Learned estimates of DFT results for real and hypothetical materials (not simulated directly).

kesterite Ag<sub>2</sub>ZnSiSe<sub>4</sub>, P substitutional on Si
functional: ML-r2SCAN with HSE06 band edges
remark: further charges may be stable
(-/0) CTL above the VBM: 1.68 eV

holmium niobate (C2/c), Nb-on-Ho antisite
functional: ML-HSE06
remark: further charges may be stable; 4f levels left out
(-/0) CTL above the VBM: 4.71 eV